These calculated values have been blurred a little, so none is exact.

Entry for the W-Mg pair (W_Hf–Mg_Hf) in monoclinic HfO2 (P21/c, #14): approximate DFT-r2SCAN transition level above valence band (-1/-2) = about 2.9 eV.
When β-Al1.5In0.25Ga0.25O3/β-Al1.25Ga0.75O3 on β-Al1.25Ga0.75O3(001) (remark: this method failed a lab check: barrier for holes) is treated with approximate dielectric-dependent hybrid + spin-orbit coupling, the hole barrier from the first layer into the second is about 0.02 eV.
We consider the O-Be pair (O_P–Be_In) in InP, for which the approximate DFT-HSE06 binding energy (positive if they attract) (between neutral defects) is about 1.8 eV.
Here the segregation energy (from the interior of Si) for an interfacial As_Ge or As_Si defect in the Si0.5Ge0.5/Si(111) heterostructure (1.95×10¹⁴ per cm²) (remark: the alloy is an ordered stand-in) is given by approximate DFT-HSE06 as about 0.07 eV.
With approximate DFT-HSE06, the binding energy (positive if they attract) (Fermi level at the valence band's top) for an oxygen–aluminum divacancy (V_O–V_Al) in rhombohedral LaAlO3 (remark: the host may rearrange around v_Al–v_O(+3); the host may rearrange around v_Al(+2); a lower state of v_Al(+2) may be missing) is 0.76 eV.
Based on approximate HSE06 (VASP, unrelaxed, k points: 2), the segregation energy from the bulk for sample 11 of the contact of amorphous Ti0.50Si0.50 on silicon with Si replaced by Al at plane 3, site 1 (4 Si neighbours) is estimated at about -0.90 eV.
The approximate DFT-r2SCAN prediction for the energy relative to the main interface site (in place of Si, in the third atomic layer of Si) of Bi in place of Si at the interface of GaP on Si(001) (1.69×10¹⁴ per cm²) is about -0.04 eV.
With approximate DFT-r2SCAN, the binding energy (positive if they attract) (Si_Ga(+1) + v_Ga(0) → Si_Ga–v_Ga(+1)) for Si on Ga's site next to a vacancy of Ga in zinc-blende GaP (F-43m) (remark: Si_Ga–v_Ga can rearrange into a lower defect; v_Ga can rearrange into a lower defect) is about -0.09 eV.
Within approximate PBE0, the metastable transition level above valence band (+1/0) for the F-C pair (F_O–C_O) in o-HfO2 (Pca21, #29) comes to about 3.3 eV.
The approximate DFT-HSE06 prediction for the migration barrier (in all three dimensions) of Hf_i diffusion in Ge (doubly positive, unpaired electrons: 2) is about 1.7 eV.
Applied to the Si-S pair (Si_In–S_As) in CuAu-type In0.5Ga0.5As (an ordered alloy), approximate DFT-HSE06 gives the binding energy (positive if they attract) (between neutral defects) as about -0.4 eV.
